Rough figures, taken from calculations and perturbed at random.

The approximate hybrid DFT (HSE06) value of the energy at the substitutional site in the second Ge atomic layer relative to the main interface site for substitutional S on the Ge site at the GaAs/Ge(001) interface (incorporated dose: 1.55x10^14 at/cm2) is about 0.02 eV.
For In in place of Si at the interface of GaP on Si(001) (1.69×10¹⁴ per cm²), approximate DFT (r2SCAN) gives the ΔE vs. main interface site (Si site, Si interior) as about 0.82 eV.
[approximate hybrid DFT (HSE06)] The relative energy (N site in bulk-like GaN vs. main interface site) for As incorporated on the N sublattice at the AlN-on-GaN(0001) interface (incorporated dose: 2.85x10^14 at/cm2) is about 0.04 eV.
For the relative energy (Ge site in bulk-like Si₀.₇₅Ge₀.₂₅ vs. main interface site) of substitutional Se on Ge or Si sites at the Si/Si₀.₇₅Ge₀.₂₅(001) heterointerface (incorporated dose: 1.66x10^14 at/cm2) (remark: the alloy is an ordered stand-in), approximate DFT (r2SCAN) yields -0.01 eV.
Estimated E(Si site, 2nd Si₀.₅Ge₀.₅ atomic layer) − E(main interface site) for Tl in place of Ge or Si at the interface of Si0.5Ge0.5 on Si(001) (1.69×10¹⁴ per cm²) (remark: the alloy is an ordered stand-in) (approximate DFT (r2SCAN)): -0.01 eV.
For P in place of N at the interface of AlN on GaN(0001) (2.85×10¹⁴ per cm²), the approximate hybrid DFT (HSE06) relative energy (N site in bulk-like AlN vs. main interface site) is about 1.4 eV.
Note on the Si₀.₅Ge₀.₅/Si(110) heterojunction with Cu incorporated interstitially at the interface (incorporated dose: 1.19x10^14 at/cm2) (remark: the alloy is an ordered stand-in): energy change on moving from the main interface site to an interstitial site in the interior of Si₀.₅Ge₀.₅ with approximate hybrid DFT (HSE06) is 0.14 eV.
In approximate DFT (r2SCAN), the relative energy (Al site in bulk-like AlN vs. main interface site) associated with the Be-for-Al or Be-for-Ga substitution at the heterointerface of AlN on (0001)-oriented GaN (incorporated dose: 2.85x10^14 at/cm2) is 0.5 eV.
According to approximate DFT (r2SCAN), the relative energy (In site in bulk-like In₀.₅Ga₀.₅As vs. main interface site) for Sn in place of Al, Ga or In at the interface of In0.5Al0.5As on In0.5Ga0.5As(001) (1.44×10¹⁴ per cm²) equals about 0.0 eV.
Approximate DFT (r2SCAN) | Ge incorporated on the Ga sublattice at the InAs-on-GaSb(001) interface (incorporated dose: 1.33x10^14 at/cm2) | energy on the Ga site in the eighth atomic layer of GaSb relative to the main interface site | about 0.00 eV
